ML estimates for known or invented materials:

compound, space group, system, theory, remark, result
cubic B7Ge, Fd-3m, -, ML-PBEsol, -, shear modulus 160 GPa
monoclinic Ag2Ni2WO6, C2/m, -, ML-r2SCAN+U, -, estimated bandgap energy 1.93 eV
Ga(010) on top of GeO2(0001) (quartz type), -, -, ML-r2SCAN+rVV10 with HSE06 band edges, -, barrier height ΦBn 0.55 eV
orthorhombic Cu2SiSeS2, Imm2, Cu vacancy (V(Cu)), ML-r2SCAN with HSE06 band edges, further charges may be stable, (-/0) defect level above the top of the valence band 0.05 eV
V7NbO20, P4/n, (101) surface, ML-r2SCAN+rVV10, -, specific surface energy 0.59 J/m2
"InGaAs (In content 87.5%)/In0.8125Al0.1875As0.875P0.125 heterojunction, strained to InP (001)", -, -, ML-HSE06 + SOC, this method failed a lab check, ΔEv (In0.875Ga0.125As relative to In0.8125Al0.1875As0.875P0.125) 0.19 eV
hexagonal Ti2SnC, P63/mmc, (0001)-oriented surface, ML-r2SCAN+rVV10, -, work function Φ 4.81 eV
tetragonal Ba5Lu2Hf2O11F2, I4/mmm, "native Ba interstitial (Ba(i)), under the most favorable growth conditions for the defect", ML-r2SCAN with HSE06 band edges, further charges may be stable, defect formation energy at mid-gap 1.99 eV
a-ZrO2 with an IrY metal gate, -, -, ML-r2SCAN, a learned potential made the glass, work of adhesion Wad for rigid separation 3.56 J/m2
monoclinic CaGa2O4, P21, -, ML-r2SCAN, without LO-TO splitting, top zone-centre optical mode 776 cm⁻¹
amorphous Sc59Si32Al9 oxide, -, -, ML-r2SCAN, a learned potential made the glass, formation energy -3.36 eV atom⁻¹
cubic Bi12GeO20, I23, "neutral Ge vacancy (V(Ge)), at the Ge-rich extreme", ML-r2SCAN, -, formation energy 7.86 eV